Learned estimates of DFT results for real and hypothetical materials (not calculations):

With ML-r²SCAN with HSE06 band edges, we obtain for a P-on-O substitution in NiTe₇Se₈O₃₂ in P1, triclinic (remark: further charges may be stable) a transition level above valence band (0/-1) of 2.08 eV.

Calculations on Al on Ge's site in Mg2TiGeN4 in Pmn21 with ML-HSE06 (remark: further charges may be stable) yield a transition level above valence band (0/-1) of 0.60 eV.

With ML-HSE06, we obtain for a missing P atom in InGa₃P₄ in P4̄3m, cubic (remark: further charges may be stable) a transition level above valence band (0/-1) of 1.26 eV.

Calculations on an interstitial H atom in WSe₂ in P6₃/mmc, hexagonal with ML-r²SCAN+rVV10 with HSE06 band edges (remark: further charges may be stable) yield a transition level above valence band (0/-1) of 1.40 eV.

Calculations on antisite Zn on the Se sublattice in ZnBeSe₂ in Pmn2₁, orthorhombic with ML-r²SCAN+rVV10 with HSE06 band edges (remark: further charges may be stable) yield a transition level above valence band (0/-1) of 2.22 eV.

Calculations on a Mg-on-Na substitution in NaCd₂BiS₄ in I4̄2m, tetragonal with ML-HSE06 (remark: further charges may be stable) yield a transition level above valence band (0/-1) of 2.17 eV.

Calculations on Cr on Sc's site in ScAlTeO6 in P-31c with ML-r²SCAN with HSE06 band edges (remark: further charges may be stable) yield a transition level above valence band (0/-1) of 4.43 eV.

Calculations on a Ni-on-Mg substitution in MgHg₃Te₄ in P4̄3m, cubic with ML-r²SCAN+rVV10 with HSE06 band edges (remark: further charges may be stable) yield a transition level above valence band (0/-1) of 0.72 eV.